Estimates, from a fitted model

# ML-estimated modulus of compression [GPa]; ML-estimated volume per atom [Å³/atom]; ML-estimated ΔH_f [eV/atom]
Yb$_{0.7}$Ir$_{0.3}$O, 180, 13.18, -2.84
GdFeS$_{3}$, 80, 19.33, -1.45
Pd$_{2}$PtSe$_{4}$, 69, 19.55, -0.34
GePt$_{6}$O$_{8}$, 230, 11.91, -0.67
Y$_{0.8}$Tl$_{0.2}$Te, 42, 31.9, -1.47
P2NO, 28, 15.92, -0.84
NiCr$_{5}$, 170, 12.01, 0.05
GdZnO$_{3}$, 150, 12.14, -2.73